Properties predicted by machine learning for possibly hypothetical materials:

RuMgS2 (space group P-3m1, #164)
functional: ML-r2SCAN
predicted band-gap energy: 0.91 eV

Cr2GeSe4 (space group Fd-3m)
functional: ML-HSE06
predicted band-gap energy: 0.00 eV

monoclinic Ca3WO6(10-1) grown on cubic Ba2MgWO6(110), lattice match 2
functional: ML-r2SCAN+rVV10 with HSE06 band edges
valence-band edge of the film above that of the substrate: -0.17 eV

In (space group I4/mmm), dilute Ni solute
functional: ML-r2SCAN
enthalpy of dissolution of the solute from its elemental form: 0.95 eV